Estimates, from a fitted model

# ML-estimated average atomic volume [Å^3]; ML-estimated volume modulus [GPa]; ML-estimated room-temperature thermal conductivity [W/(m K)]
F6MnNa2 | 13.13 29.2 2.13
Br2F12H8S | 12.99 9.0 0.92
C3CrN3O4Rb3 | 18.43 26.3 1.59
CdO6SSr2 | 13.50 98 1.87
AgCoF7Zr | 13.79 52 0.99
Cu0.9Zn0.1Rh2O4 | 10.82 165 6.2
P2S | 23.5 11.9 8.1
Br13CN2P3 | 30.9 8.8 0.91
F12MnNb2 | 14.76 18.2 1.21
GeNaO5P | 11.03 96 4.11
Br6CoSe2 (C2/c) | 31.0 11.1 1.08
GeO5Yb2 | 13.29 122 3.81
Cd7H2Mn4O22S2 | 12.01 97 1.77
Ca2Mn2OSbTa | 18.91 81 1.97
Al0.69Ga1.31S3 | 21.5 46.2 2.07
Ge2H10Ir6O7 | 9.83 106 4.78
Ag2F12OZr3 | 12.64 81 0.99
K2CdSi3Se8 | 27.8 21.7 0.72
Rb2Ag4Pd3C12O24 | 14.27 27.7 1.58
AgC2Mn (Pbca) | 13.70 77 6.4
La2O9PbTa2 | 14.20 121 1.33
In2MgO2 | 16.23 65 6.5
K2Mg3P4H20C4O12 | 10.40 24.9 1.83
ordered Rb2.5K1.5Pb9 | 37.0 19.7 7.1
CoO5PbY2 | 13.62 124 2.05
Ba2S8V2Zn | 24.6 34.7 0.93
F9Ga2Rb3 | 15.71 31.6 2.13
Be4O7W | 8.82 180 8.2
Br2Ca3IrO5 | 16.67 63 2.18
Br9FNO3PV4 (P212121) | 24.1 16.0 1.00
GdLu3O6 | 14.33 152 5.1
Ge2Rh2S | 15.90 141 12.3